# Surrogate-model predictions

Crystal  Space group  Case  Functional  Remark  Result
interface of In₀.₂₅Al₀.₅₆₂₅Ga₀.₁₈₇₅As with GaAs₀.₅P₀.₅, (110) orientation, at the in-plane lattice constant of GaAs  -  -  ML-HSE06 with spin–orbit coupling  this method failed a lab check  valence-band edge of In₀.₂₅Al₀.₅₆₂₅Ga₀.₁₈₇₅As above that of GaAs₀.₅P₀.₅ -0.02 eV
CaSc₂TiO₆  R3, no. 146  neodymium substituting for calcium (NdCa)  ML-r2SCAN with HSE06 band edges  further charges may be stable; 4f levels left out  ε(+/0) − Ev 4.17 eV
amorphous C:H (21 at.% H, mass density 2.692 g cm⁻³)  -  -  ML-r2SCAN+rVV10  a learned potential made the glass  Young's modulus 499 GPa
AlGa₃N₄(010) (Cm) [wurtzite (11-20)]/CaZnF₄(112) (I4₁/a) heterojunction, coincidence cell 2  -  -  ML-r2SCAN+rVV10 with HSE06 band edges  -  valence-band edge of AlGa₃N₄ above that of CaZnF₄ 3.49 eV
LaNi2Ga  R-3m  (10-14) surface  ML-RPBE  -  DFT-RPBE adsorption energy E_ads of C 2.10 eV
ordered Zr₀.₅Ti₀.₅Rh  Fm3̄m, no. 225  -  ML-r²SCAN  -  K0 181 GPa
Na₂Th₃Te₆  C2/m, no. 12  (111) slab  ML-r²SCAN  -  γ_surf 0.33 J/m^2
AgGaO₂  I4̄2d, no. 122  -  ML-r²SCAN  -  r2SCAN electronic dielectric constant 4.84
TaTi₃Zn₁₂  Pm3̄m, no. 221  -  ML-r²SCAN  -  shear elastic modulus 61 GPa
AlP0.4375Sb0.5625/In0.625Al0.375As on InP(110)  -  -  ML-HSE06 with spin–orbit coupling  this method failed a lab check  valence-band edge of AlP₀.₄₃₇₅Sb₀.₅₆₂₅ above that of In₀.₆₂₅Al₀.₃₇₅As 0.09 eV
Li₈NiPd₃Si₄  P4̄3m, no. 215  -  ML-r²SCAN  -  ωp 5.76 eV
K₄Al₄Sn₁₉  I4̄3m, no. 217  -  ML-r2SCAN+rVV10  -  static dielectric constant κ 24.4
ScAl14N15  Cmc21  -  ML-r²SCAN  -  K0 205 GPa
I-42m Ag2ZnSnS4(001) on Fm-3m MnS(100)  -  -  ML-r2SCAN+rVV10 with HSE06 band edges  -  valence-band edge of Ag₂ZnSnS₄ above that of MnS -0.25 eV
amorphous hafnium zirconium aluminum oxide (Zr/(Hf+Zr+Al) = 0.29, Al/(Hf+Zr+Al) = 0.16)  -  -  ML-r2SCAN+rVV10  a learned potential made the glass  mass density (ρ) 7.53 g/cc
La₂SiTe₃Se  P31m, no. 157  -  ML-r2SCAN, without spin-orbit coupling, averaged at 300 K, over all directions  -  mean hole effective mass mh* 1.22 m_e